Machine-learning estimates, not calculations

We ran ML-predicted r2SCAN+rVV10 on the CuAl2-structured Mo2B(101)/Tl(0001) interface (remark: this method has passed no lab check, and failed one on pairs that react) and found that its work of separation is 1.99 J/m². When rutile IrO2(100) on tetragonal Hf3Te2(001) is calculated with ML-predicted r2SCAN+rVV10, the work of separation is 0.55 J/m². When face-centered cubic Ag(100) on cubic PbSe(100) is calculated with ML-predicted r2SCAN+rVV10 (remark: this method failed a lab check: work of separation), the work of separation is 0.99 J/m². We ran ML-predicted r2SCAN+rVV10 on antiperovskite Ti3InN(100) on fluorite-type NiSi2(110) and found that its work of separation is 3 J/m². When the sinoite-structured Si2N2O(010)/Al(111) interface is calculated with ML-predicted r2SCAN+rVV10 (remark: this method failed its lab check), the work of separation is 1.91 J/m². We ran ML-predicted r2SCAN+rVV10 on tetragonal CoPt(101) on bcc K(110) and found that its work of separation is 1.39 J/m². When cubic LaSn3(110) on orthorhombic PbZrO3(100) is calculated with ML-predicted r2SCAN+rVV10 (remark: this method failed a lab check: work of separation), the work of separation is 0.81 J/m². When delafossite PtCoO2(01-12) on cubic Si(111) is calculated with ML-predicted r2SCAN+rVV10 (remark: this method failed a lab check: work of separation), the work of separation is 2.59 J/m². We ran ML-predicted r2SCAN+rVV10 on body-centered tetragonal In(001) on hexagonal NdGa2(10-12) and found that its work of separation is 1.72 J/m². We ran ML-predicted r2SCAN+rVV10 on Fm-3m ScSb(100) on I41/a BaMoO4(101) (remark: this method failed a lab check: work of separation) and found that its work of separation is 0.52 J/m². When I4/mmm WSi2(001) on P-62m Yb3Si5(10-11) is calculated with ML-predicted r2SCAN+rVV10, the work of separation is 2.13 J/m². When γ′-Cu3Al(100) on hcp Os(10-11) is calculated with ML-predicted r2SCAN+rVV10, the work of separation is 4.55 J/m². We ran ML-predicted r2SCAN+rVV10 on cubic ZnGa2O4(110) on PbFCl-type CaHBr(001) and found that its work of separation is 0.32 J/m². We ran ML-predicted r2SCAN+rVV10 on hexagonal Pd2Ge(10-10) on cubic GaP(100) (remark: this method failed a lab check: work of separation) and found that its work of separation is 1.91 J/m². When cubic TiIr3(110) on rhombohedral RbTmS2(0001) is calculated with ML-predicted r2SCAN+rVV10 (remark: this method failed a lab check: work of separation), the work of separation is 0.47 J/m². When Fm-3m NbN(100) on C2/c GdNbO4(110) is calculated with ML-predicted r2SCAN+rVV10 (remark: this method failed a lab check: work of separation), the work of separation is 1.42 J/m². When P4/mmm FePt(100) on Fddd Sc2S3(001) is calculated with ML-predicted r2SCAN+rVV10 (remark: this method failed a lab check: work of separation), the work of separation is 1.73 J/m². We ran ML-predicted r2SCAN+rVV10 on tetragonal TaO2(100) on cubic ZrO2(110) (remark: this method failed a lab check: work of separation) and found that its work of separation is 1.83 J/m². When Fm-3m Ag(100) on I41md TaP(001) is calculated with ML-predicted r2SCAN+rVV10, the work of separation is 2.97 J/m². When Fm-3m Cu(111) on R-3m YOF(01-12) is calculated with ML-predicted r2SCAN+rVV10 (remark: this method failed a lab check: work of separation), the work of separation is 0.82 J/m². We ran ML-predicted r2SCAN+rVV10 on P63/mmc AuSn(0001) on Fm-3m PbS(111) (remark: this method failed a lab check: work of separation) and found that its work of separation is 1.01 J/m². When hexagonal Tm(0001) on orthorhombic RuGa2(001) is calculated with ML-predicted r2SCAN+rVV10 (remark: this method failed a lab check: work of separation), the work of separation is 3.51 J/m². We ran ML-predicted r2SCAN+rVV10 on monoclinic CoGe(110) on tetragonal CuBSe2(101) (remark: this method failed a lab check: work of separation) and found that its work of separation is 1.78 J/m². We ran ML-predicted r2SCAN+rVV10 on tetragonal Cu2ZnSnSe4(100) on tetragonal AgGaS2(101) and found that its work of separation is 0.88 J/m². When Im-3m K(100) on P42/mnm MoO2(001) is calculated with ML-predicted r2SCAN+rVV10, the work of separation is 0.93 J/m². When cubic Ca(111) on tetragonal Ni2B(101) is calculated with ML-predicted r2SCAN+rVV10, the work of separation is 2.9 J/m². When Im-3m Na(111) on Pm-3m FeCo(110) is calculated with ML-predicted r2SCAN+rVV10, the work of separation is 1.55 J/m². We ran ML-predicted r2SCAN+rVV10 on cubic AlAs(111)A on tetragonal K2PtCl4(100) and found that its work of separation is 0.3 J/m². We ran ML-predicted r2SCAN+rVV10 on cubic AuZn(100) on orthorhombic TiSi(210) and found that its work of separation is 2.24 J/m². We ran ML-predicted r2SCAN+rVV10 on the BN(0001) (layered boron nitride type)/In(101) interface (remark: this method failed its lab check) and found that its work of separation is 0.27 J/m². We ran ML-predicted r2SCAN+rVV10 on tetragonal Ta3B2(100) on scheelite-type ZrGeO4(112) (remark: this method failed a lab check: work of separation) and found that its work of separation is 3.39 J/m². When Pm-3m YAg(110) on R32 Ni3S2(01-12) is calculated with ML-predicted r2SCAN+rVV10, the work of separation is 3.15 J/m².